Y2Pt3ZnSn4 (P-4m2) by ML-r²SCAN -> bulk modulus 111 GPa
Sr3As14 (#14), Sr-site vacancy, at the defect's most favorable μ limit by ML-r2SCAN+rVV10 with HSE06 band edges (remark: further charges may be stable) -> formation energy with the Fermi level at midgap 1.4 eV